Machine-learning estimates, not calculations

1. diamond-cubic Ge [Fd-3m], B on Ge's site next to interstitial Ni: estimated HSE06 pairing energy (positive if bound) for B(Ge)^{-} + Ni(i)^{0} + h⁺ -> (B(Ge)-Ni(i))^{0} 0.3 eV
2. IGZO (InGaZnO4) [P2/m], W-on-Zn substitution neighboring a Mg-on-In substitution, modeled as an ordered alloy: ML-estimated HSE06 pairing energy (positive if bound) for Mg(In)^{-} + W(Zn)^{2+} -> (Mg(In)-W(Zn))^{+} 0.6 eV
3. wurtzite aluminum nitride [P6_3mc], Te-on-N substitution neighboring a P-on-Al substitution: ML-predicted HSE06 (remark: shallow levels aren't counted) (3-/-) defect level below the bottom of the conduction band 0.2 eV
4. m-zirconia, Lu-on-Zr substitution neighboring an Ag-on-Zr substitution: ML-HSE06 pairing energy (positive if bound) for neutral defects 0.85 eV
5. sphalerite (zinc sulfide), Fe interstitial neighboring an Al-on-Zn substitution: estimated HSE06 (remark: shallow levels aren't counted) (+/2+) defect level above the top of the valence band 1.61 eV
6. fluorite-type calcium fluoride [Fm-3m], In(i) migration, triply positive: ML-r2SCAN migration barrier 2.39 eV
7. zinc blende gallium phosphide [F-43m], C interstitial neighboring a Mn-on-Ga substitution: ML-predicted HSE06 (remark: shallow levels aren't counted) acceptor ionization energy (-/0) 1.13 eV
8. zinc-blende SiGe [F-43m], Ag on Si's site next to B on Ge's site, an ordered alloy: estimated HSE06 pairing energy (positive if bound) for Ag(Si)^{+} + B(Ge)^{-} -> (Ag(Si)-B(Ge))^{0} 0.57 eV
9. wurtzite beryllium oxide, Hf-on-Be substitution neighboring a Fe-on-Be substitution: ML-HSE06 (remark: shallow levels aren't counted) donor ionization energy (0/+) 3.25 eV
10. rock salt magnesium oxide, Mn interstitial neighboring a Cu-on-Mg substitution: ML-predicted HSE06 pairing energy (positive if bound) for Cu(Mg)^{0} + Mn(i)^{+} -> (Cu(Mg)-Mn(i))^{+} 1.5 eV
11. bulk 2H-tungsten diselenide [P6_3/mmc], Be(i) migration, doubly positive: surrogate r2SCAN migration barrier 0.74 eV
12. bixbyite indium oxide [Ia-3], In self-interstitial neighboring a F-on-O substitution: ML-predicted HSE06 (remark: shallow levels aren't counted) (2+/4+) defect level above the top of the valence band 1.99 eV